crystal & functional & remark & mass density [g/cm³] \\
\hline
a-Ti$_{0.82}$Ta$_{0.18}$O$_{x}$ & ML-r2SCAN+rVV10 & a learned potential made the glass & 4.8 \\
amorphous silicon aluminum barium oxynitride (Si$_{0.55}$Al$_{0.32}$Ba$_{0.13}$O$_{1.12}$N$_{0.393}$) & ML-r2SCAN+rVV10 & a learned potential made the glass & 3.2 \\
amorphous Si69B23Al8 oxide & ML-r2SCAN+rVV10 & a learned potential made the glass & 2.1 \\
a-Te$_{0.53}$Nb$_{0.4}$Al$_{0.07}$O$_{x}$ & ML-r2SCAN+rVV10 & a learned potential made the glass & 4.9 \\
a-Si$_{0.45}$Ta$_{0.31}$Hf$_{0.24}$O$_{x}$ & ML-r2SCAN+rVV10 & a learned potential made the glass & 5.4 \\
a-Se$_{0.49}$Ge$_{0.4}$Te$_{0.11}$ & ML-r2SCAN+rVV10 & a learned potential made the glass & 4.6 \\
a-La$_{0.56}$O$_{0.28}$Se$_{0.09}$As$_{0.07}$ & ML-r2SCAN+rVV10 & a learned potential made the glass & 6.1 \\
Zr$_{0.51}$Mg$_{0.29}$P$_{0.2}$ amorphous alloy & ML-r2SCAN meta-GGA & a learned potential made the glass & 4.7 \\